* Cu2CdPtS4 [Pmn21], neutral Cd vacancy, Cd-rich: ML-r²SCAN change in total magnetic moment 0.00 μ_B
* Ra₂PdF₆ [Cmce], neutral V_F defect, μ_F at the F-rich limit: ML-r²SCAN change in total magnetic moment 1.00 μ_B
* YBO₂S [P2₁/m], neutral V_O defect, μ_O at the O-rich limit: ML-r²SCAN change in total magnetic moment 0.00 μ_B
* KCuHfSeS₂ [Cmcm], neutral V_Cu defect, μ_Cu at the Cu-rich limit: ML-r²SCAN change in total magnetic moment 0.04 μ_B
* ZrNi₄Rh [F4̄3m], neutral V_Rh defect, μ_Rh at the Rh-rich limit: ML-r²SCAN change in total magnetic moment -0.76 μ_B
* hafnium triselenide [P2₁/m], neutral V_Se defect, μ_Se at the Se-rich limit: ML-r²SCAN+rVV10 change in total magnetic moment 0.00 μ_B
* AuAlBi [P4/nmm], neutral V_Au defect, μ_Au at the Au-rich limit: ML-r²SCAN change in total magnetic moment 0.00 μ_B
* HgCdS₂ [R3m], neutral V_Cd defect, μ_Cd at the Cd-rich limit: ML-r²SCAN change in total magnetic moment 0.00 μ_B
* Y₄FeSb [C2/c], neutral V_Sb defect, μ_Sb at the Sb-rich limit: ML-r²SCAN change in total magnetic moment 0.15 μ_B
* SrBaGe [Pnma], neutral V_Sr defect, μ_Sr at the Sr-rich limit: ML-r²SCAN change in total magnetic moment 0.00 μ_B
* Cu₂Ge₅ [P4/mbm], neutral V_Cu defect, μ_Cu at the Cu-rich limit: ML-r²SCAN change in total magnetic moment 0.00 μ_B
* HgBeTe2 [I-42d], neutral Hg vacancy, Hg-rich: ML-r²SCAN+rVV10 change in total magnetic moment 0.01 μ_B
* TlGdSe₂ [R3̄m], neutral V_Se defect, μ_Se at the Se-rich limit: ML-r²SCAN+rVV10 change in total magnetic moment 0.00 μ_B
* NiYMn₂O₅ [P4/mmm], neutral V_O defect, μ_O at the O-rich limit: ML-r²SCAN+U change in total magnetic moment 0.02 μ_B
* Sr₂Si₅N₈ [Cc], neutral V_N defect, μ_N at the N-rich limit: ML-r²SCAN change in total magnetic moment 1.01 μ_B
* NbPdP [Pnma], neutral V_P defect, μ_P at the P-rich limit: ML-r²SCAN change in total magnetic moment 0.00 μ_B
* Ba₅Ir₂ [C2/c], neutral V_Ir defect, μ_Ir at the Ir-rich limit: ML-r²SCAN change in total magnetic moment 0.00 μ_B
* CaAg₂In [Fm3̄m], neutral V_Ca defect, μ_Ca at the Ca-rich limit: ML-r²SCAN change in total magnetic moment 0.00 μ_B
* Nb3Ru3C [Fd-3m], neutral Nb vacancy, Nb-rich: ML-r²SCAN change in total magnetic moment 0.00 μ_B
* Si7GeO16 [Immm], neutral O vacancy, O-rich: ML-r²SCAN change in total magnetic moment 0.00 μ_B
* Li₂FeCl₅ [C2/c], neutral V_Cl defect, μ_Cl at the Cl-rich limit: ML-r²SCAN+U change in total magnetic moment 1.01 μ_B
* praseodymium orthotantalate [P2₁/c], neutral V_Ta defect, μ_Ta at the Ta-rich limit: ML-r²SCAN (remark: 4f moments left out) change in total magnetic moment 1.03 μ_B
* Ca₂Ge₂Si₁₅ [R3̄m], neutral V_Ca defect, μ_Ca at the Ca-rich limit: ML-r²SCAN change in total magnetic moment 0.00 μ_B
* CsTiS₄ [C2/c], neutral V_Cs defect, μ_Cs at the Cs-rich limit: ML-r²SCAN+rVV10 change in total magnetic moment 0.83 μ_B